ML estimates (not calculations).

Q: What does ML-r²SCAN+rVV10 give for amorphous Ni60Nb21Bi19 oxide (remark: a learned potential made the glass)?
A: The formation energy is -1.91 eV per atom.

Task: estimate the ML-r²SCAN, quasi-harmonic to first order result for cubic Sr4Sb6O19 [I23].
Answer: r2SCAN-calculated average linear thermal expansivity at room temperature 6.0 ppm/K

Task: estimate the ML-r²SCAN+rVV10 result for P6/mmm NbB2(10-11) deposited on C2/c Nb2O5(111) (remark: this method failed a lab check).
Answer: work per unit area to separate the interface into two free surfaces 1.27 J/m²

Task: estimate the ML-r2SCAN meta-GGA result for monoclinic Ba3Sr2Pd2 [C2/m] (remark: without LO-TO splitting).
Answer: highest-frequency Γ mode without LO–TO splitting 123 1/cm

Q: What does ML-r2SCAN meta-GGA give for cubic Sc5Nb2In2O7 [F-43m]?
A: The G is 64 GPa.

Task: estimate the ML-r²SCAN+rVV10 result for amorphous Mg51Y49 oxynitride with 5% N (remark: a learned potential made the glass).
Answer: density ρ 4.23 g/cm³

Task: estimate the ML-r2SCAN meta-GGA result for orthorhombic Ni3Cu13 [Amm2].
Answer: bulk modulus K 175 GPa

Task: estimate the ML-r²SCAN+rVV10 with HSE06 band edges result for a Pm-3n Mo3Ga(110)/I-42d AgGaTe2(101) stack (remark: this method failed a lab check).
Answer: n-type Schottky barrier 0.58 eV

Q: What does ML-r²SCAN+rVV10 with HSE06 band edges give for the Pd(100)/BiOBr monolayer junction (remark: this method failed a lab check)?
A: The n-type Schottky barrier is -0.23 eV.

Q: What does ML-r²SCAN+rVV10 with HSE06 band edges give for the R-3 ZnPdF6(0001)/P42/mnm MgSb2O6(001) interface, lattice match 3?
A: The valence band offset (film relative to the substrate) is -1.45 eV.

Q: What does ML-r2SCAN meta-GGA give for the (10-12) surface of GdAl11O17 [P63/mmc]?
A: The γ_surf is 1.54 J/m².

Q: What does ML-r2SCAN meta-GGA give for the (0001) surface of Rb4CdAs2 [R-3m]?
A: The E_vac − E_VBM is 2.40 eV.

Q: What does ML-r²SCAN+rVV10 give for a-Si0.45La0.39Ti0.16O1.805 (remark: a learned potential made the glass)?
A: The formation energy is -3.39 eV per atom.

Q: What does ML-r²SCAN+rVV10 give for a-Ge0.34Sb0.13S0.53 (remark: a learned potential made the glass)?
A: The density ρ is 3.72 g/cm³.

Task: estimate the ML-r2SCAN meta-GGA result for the (1 1 0) facet of tetragonal YNaHfSe4 [P4122].
Answer: E_vac − E_VBM 5.58 eV

Task: estimate the ML-r²SCAN+D3 result for a-Si0.11As0.2Te0.47Se0.07S0.15 (remark: a learned potential made the glass).
Answer: estimated bandgap without tail states 1.27 eV

Task: estimate the ML-RPBE result for the (0001) facet of trigonal vanadium disulfide [P-3m1].
Answer: ΔE_N (RPBE) 2.06 eV

Task: estimate the ML-r2SCAN meta-GGA result for the (11-21) facet of trigonal MnNi2Ga3 [P-3m1].
Answer: vacuum work function 4.49 eV

Q: What does ML-r2SCAN meta-GGA give for monoclinic Ba2AlIn2Cu2SbTe9 [P21]?
A: The G is 14.0 GPa.

Q: What does ML-r²SCAN+U on a learned potential's paths give for Ni migration by the vacancy mechanism in NiBi2O4 [P42/mbc] (charge: 2, path: the easiest)?
A: The diffusion energy barrier is 1.79 eV.

Q: What does ML-RPBE give for the (1 1 4) facet of monoclinic Sc5TaC3N [C2]?
A: The ΔE_H (RPBE) is -1.05 eV.

Q: What does an ML model of a dielectric-dependent hybrid + spin-orbit coupling give for the SrGeO3/NaSbO3 heterojunction, (001) orientation, at the in-plane lattice constant of NdScO3 (remark: this method failed a lab check)?
A: The conduction band offset (second layer relative to the first layer) is -0.06 eV.

Q: What does ML-r2SCAN meta-GGA give for NdRu2O5 [Pnma]?
A: The bulk modulus K is 188 GPa.

Task: estimate the ML-r2SCAN meta-GGA result for Ru at infinite dilution in cubic iron [Pm-3n].
Answer: E_sol relative to the pure solute element 0.25 eV

Task: estimate the ML-r²SCAN+rVV10 result for R-3 YI3(0001) on P-4m2 Si3Ge(112) [diamond structure (110)], fit 3 (remark: this method failed a lab check).
Answer: work per unit area to separate the interface into two free surfaces 0.21 J/m²

Task: estimate the ML-r2SCAN meta-GGA result for Sc3Al2BO9 [Pna21].
Answer: electronic contribution to the dielectric constant from r2SCAN 3.69

Task: estimate the ML-r2SCAN meta-GGA result for (Sr,Pr)Ox-inserted amorphous SiO2/HfO2 (inserted cations: 75% Sr, 25% Pr) (remark: a learned potential made the glass; this method failed a lab check; the HfO2 is largely crystalline).
Answer: threshold-voltage change (ΔVTH) -1.053 V

Task: estimate the ML-r²SCAN+rVV10 result for amorphous Al19Ag16Te65 (remark: a learned potential made the glass).
Answer: density ρ 5.81 g/cm³

Q: What does ML-r²SCAN+rVV10 give for I41md TaAs(103) deposited on P63/mmc BN(0001) (remark: this method failed a lab check)?
A: The work per unit area to separate the interface into two free surfaces is 0.34 J/m².

Task: estimate the ML-r2SCAN meta-GGA result for the (1 1 0) facet of cubic ordered Mg0.75Cd0.25 [Pm-3m].
Answer: vacuum work function 3.79 eV

Task: estimate the ML-HSE06 hybrid DFT result for a-Ge0.15Sb0.05Te0.72Se0.08 (remark: a learned potential made the glass).
Answer: estimated bandgap without tail states 1.29 eV

Task: estimate the ML-r²SCAN+rVV10 with HSE06 band edges result for the P-3m1 Cs2PtC2(10-10)/Pa-3 PtAs2(100) interface.
Answer: valence band offset (film relative to the substrate) 0.61 eV